{"compound": "GaAs/Si0.59375Ge0.40625 on Ge(001)", "method": "ML-HSE06+SOC", "remark": "this method failed a lab check", "electron barrier from the first layer into the second [eV]": -0.36}
{"compound": "Cs2TlTiOF5", "space_group": "R-3m, no. 166", "method": "ML-r2SCAN", "estimated band gap [eV]": 3.82}
{"compound": "amorphous ZrO2/largely disordered BeCa interface", "method": "ML-r2SCAN", "remark": "a learned potential made the glass", "unrelaxed work of separation [J/m²]": 3.80}
{"compound": "NaLi3Sc8ZnCu4Sn2", "space_group": "P3m1, no. 156", "method": "ML-r2SCAN", "estimated band gap [eV]": 0.00}
{"compound": "Cs2UI5Br", "space_group": "Cm, no. 8", "method": "ML-r2SCAN+U", "hole mass [m_e]": 5.7}
{"compound": "Ba-Ag-Bi compound Ba2AgBi", "space_group": "Cmcm, no. 63", "system": "(010) facet", "method": "ML-r2SCAN+rVV10", "work function [eV]": 2.55}
{"compound": "melt-quenched amorphous Si0.39In0.34Sn0.27O1.83", "method": "ML-r2SCAN+rVV10", "remark": "a learned potential made the glass", "Young's modulus [GPa]": 91}
{"compound": "GaN (10-10) covered by Y2Au", "method": "ML-r2SCAN with HSE06 band edges", "remark": "this method failed a lab check", "electron barrier [eV]": 0.94}
{"compound": "BaCa5P4 (barium calcium phosphide)", "space_group": "Cc, no. 9", "method": "ML-r2SCAN+rVV10", "electron effective mass [m_e]": 0.99}
{"compound": "melt-quenched amorphous Hf0.67Ba0.21Al0.12O1.73", "method": "ML-r2SCAN+rVV10", "remark": "a learned potential made the glass", "Young's modulus [GPa]": 104}
{"compound": "AlIn31O48 (aluminum indium oxide)", "space_group": "R-3, no. 148", "method": "ML-r2SCANh", "estimated band gap [eV]": 2.68}
{"compound": "Ru2IrO6 (ruthenium iridium oxide)", "space_group": "Pnnm, no. 58", "method": "ML-HSE06", "estimated band gap [eV]": 0.12}
{"compound": "NaRhF6", "space_group": "P-1", "system": "Na and Rh on each other's sites, charge: 0", "method": "ML-r2SCAN", "energy to exchange two nearby atoms [eV]": 3.16}
{"compound": "Ti3C2Cl2 contact to 1L-PdS2", "method": "ML-r2SCAN+rVV10", "unrelaxed work of separation [J/m²]": 0.25}
{"compound": "Tb3NbO7 (terbium niobium oxide)", "space_group": "I4mm, no. 107", "method": "ML-HSE06", "remark": "4f levels left out", "estimated band gap [eV]": 4.13}
{"compound": "Sc-Mn-In compound Sc2Mn2In", "space_group": "P4/mbm, no. 127", "system": "(201) facet", "method": "ML-RPBE", "adsorption energy of H by RPBE [eV]": -0.74}